Values estimated by a neural network for real and hypothetical materials (not first-principles results):

Q: What does ML-DFT (r2SCAN) give for Sr2BiAlS5 (Cmc21)?
A: The CBM effective mass is 0.64 mₑ.

Task: estimate the ML-hybrid DFT (HSE06) result for a (10-10)-oriented MgZnCoF6 surface (P-31c) (from the bulk band edges).
Answer: ionization energy 7.42 eV

Task: estimate the ML-r2SCAN+rVV10 result for cubic MgSe(100) on top of palmierite-type Ba3V2O8(01-12) (remark: this method failed a lab check).
Answer: ideal work of separation 0.74 J/m^2

Q: What does ML-DFT (r2SCAN) give for Ca10Al4Ge31As24 (R-3m)?
A: The lattice contribution to the thermal conductivity at 300 K (directional average, single isotope per element, r2SCAN + BTE) is 2.38 W/m·K.

Q: What does ML-r2SCAN+U give for a (100)-oriented Ni2Ge3O8 surface (C2/m)?
A: The ionization energy is 5.98 eV.

Q: What does ML-DFT (r2SCAN) give for La3Ti3BeSb2 (P-62m)?
A: The B_0 is 63 GPa.

Q: What does ML-DFT (r2SCAN) give for Na9Al3Cd2Ge4 (Cm)?
A: The mean linear CTE at 300 K is 28.0 ppm/°C.

Task: estimate the ML-r2SCAN+rVV10 result for a (0001)-oriented Hf5Pb2C4 surface (P-3m1).
Answer: work function 4.81 eV

Q: What does ML-DFT (r2SCAN) give for SrCuAu (P-3)?
A: The estimated band-gap energy is 0.00 eV.

Task: estimate the ML-DFT (r2SCAN) result for Sr2LaMg2GaO7 (Ima2) (at 300 K).
Answer: k_L (no isotope scattering) 2.52 W/m·K

Q: What does ML-DFT (r2SCAN) give for Zr3GaCN (P-3m1)?
A: The estimated band-gap energy is 0.00 eV.

Q: What does ML-DFT (r2SCAN) give for the (01-12) surface of K2Mg3HgPd3S8 (R3) (from the bulk band edges)?
A: The ionization energy is 5.25 eV.

Q: What does ML-r2SCAN+rVV10 give for 2L-As2TeO6 (remark: this method failed a lab check)?
A: The W_sep is 0.422 J/m^2.

Q: What does ML-DFT (r2SCAN) give for Ga2Sr4Te (P-3m1)?
A: The elastic shear modulus is 13.3 GPa.

Q: What does ML-DFT (r2SCAN) give for Ca6Ag3Bi8Au (P321)?
A: The elastic shear modulus is 17.0 GPa.

Q: What does ML-r2SCAN+rVV10 give for amorphous B61C5H19N15 (mass density 1.921 g cm⁻³) (remark: a learned potential made the glass)?
A: The Young's modulus of elasticity is 175 GPa.

Task: estimate the ML-DFT (r2SCAN) result for the (101) surface of La5Sn3Tl (I4/mcm).
Answer: work function 3.09 eV

Q: What does ML-r2SCAN+D3 give for amorphous Ge35As15Se30S20 (remark: a learned potential made the glass)?
A: The estimated E_g (without band tails) is 1.57 eV.

Task: estimate the ML-DFT (r2SCAN) result for Tm18Pd12Se25S3N2 (P1).
Answer: B_0 80 GPa

Task: estimate the ML-DFT (r2SCAN) result for Sc6Mn2Ag3Pd10 (P63/m).
Answer: ω_p 2.92 eV

Q: What does ML-DFT (r2SCAN) give for an amorphous SiO2/HfO2 gate stack with 50% Mg–50% Gd oxide dipole layer (remark: a learned potential made the glass; this method failed a lab check; the HfO2 is largely crystalline)?
A: The threshold voltage shift ΔV_th is -0.399 V.

Task: estimate the ML-DFT (r2SCAN) result for the (01-12) surface of B4C (R-3m).
Answer: ionization energy 5.57 eV

Q: What does ML-hybrid DFT (HSE06) give for amorphous Ge21Sb24Te39S16 (at.%) (remark: a learned potential made the glass)?
A: The estimated E_g (without band tails) is 1.41 eV.

Q: What does ML-r2SCAN+rVV10 with HSE06 band edges give for cubic AgCl(100) on hexagonal Al5C3N(0001)?
A: The valence band offset (AgCl relative to Al5C3N) is -0.88 eV.